A fitted model's guesses for materials that may not exist (not simulated directly).

When Ca4In2Cu2Rh intermetallic (space group Cmmm) is calculated with ML-r2SCAN, the ε″ (interband, 1.25 eV) is 22.3.

We ran ML-r2SCAN+rVV10 and r2SCAN on Pb15GeO17 (space group Pmm2) and found that its wavenumber of the most intense infrared band is 400 cm⁻¹.

When Y10Pd2Rh6Au5 intermetallic (space group R-3m) is calculated with ML-r2SCAN, the ε″ (interband, 0.75 eV) is 43.8.

When PdGeSe (space group P213) is calculated with ML-r2SCAN, the atomisation energy per atom is 3.93 eV per atom.

We ran ML-r2SCAN on ZrTaAlC (space group P-6m2) (remark: probably metallic, and in good metals electrons carry most of the heat) and found that its κph,min is 1.23 W m⁻¹ K⁻¹.

We ran ML-r2SCAN+rVV10 and r2SCAN on C6H12F2CaSe2 (space group Cmc2_1) and found that its wavenumber of the most intense infrared band is 942 cm⁻¹.

We ran ML-r2SCAN on K2Y4Cu4Se9 (potassium yttrium copper selenide) (space group C2/m) and found that its electron DOS mass mde is 0.94 m₀.

When RuPd2Al2Pb (space group P4/mmm) is calculated with ML-r2SCAN, the ΘD is 307 K.

When Cs2Sc2SeS3 (space group C2/c) is calculated with ML-r2SCAN, the predicted minimum vertical band gap in the presence of SOC is 2.47 eV.

When Co4P4PdPt3 (space group P4/nmm) is calculated with ML-r2SCAN, the ε″ (interband, 0.5 eV) is 40.1.

We ran ML-r2SCAN on Ag6Sn5Pd5 intermetallic (space group P2/m) and found that its formation energy with SOC is -0.18 eV per atom.

We ran ML-r2SCAN on Ti7P2 (titanium phosphide) (space group P2_1/c) and found that its DOS-weighted average phonon frequency ωav is 242 cm⁻¹.

When NbRh3Ir2 (space group P4/mmm) is calculated with ML-r2SCAN, the ε″ (interband, 2 eV) is 38.9.

We ran ML-r2SCAN on ScIn3Ga8 (space group P3m1) and found that its average interband dielectric loss factor ε″ over the 800–2500 nm band is 102.3.

We ran ML-r2SCAN on C15H16BrNO5 (space group C2/c) and found that its vib. free energy (100 K) is 205.2 meV/atom.

When GaCrO3 (space group R-3) is calculated with ML-r2SCAN, the frequency of the highest phonon mode is 713 cm⁻¹.

We ran ML-r2SCAN+rVV10 on Y3GeS2 (space group P-3m1) and found that its stiffness matrix element C12 is 40 GPa.

When the In0.75Al0.25As0.3125P0.125Sb0.5625/MgTe heterojunction, (110) orientation, at the in-plane lattice constant of MgSe0.1875Te0.8125 is calculated with ML-HSE06 + SOC, the predicted bandgap of In0.75Al0.25As0.3125P0.125Sb0.5625 is 0.274 eV.

When Ba6BiAl(BO3)6 (space group R-3) is calculated with ML-r2SCAN+rVV10, the bulk modulus of elasticity is 82 GPa.

When La6Zr15Zn3Ga2Si9 (space group P-1) is calculated with ML-r2SCAN, the DOS-weighted average phonon frequency ωav is 169 cm⁻¹.

We ran ML-r2SCAN + SOC on Pr(SeO4)F (space group C2/m) and found that its valence-band linear Rashba/Dresselhaus spin-splitting coefficient is 0.0000 eV Å.

We ran ML-r2SCAN on Ba6Sr6Y4Ga20Sb5Au9 (space group P4mm) and found that its reflectivity for light of wavelength 450 nm is 48.7 %.

When Mg3VI8 (magnesium vanadium iodide) (space group R-3m) is calculated with ML-r2SCAN+U+rVV10, the conduction-band effective mass parallel to the ab plane is 1.04 m₀.

We ran ML-HSE06 + SOC on In0.5625Al0.4375As/In0.6875Ga0.3125P on Ge(110) and found that its predicted bandgap of In0.6875Ga0.3125P is 1.67 eV.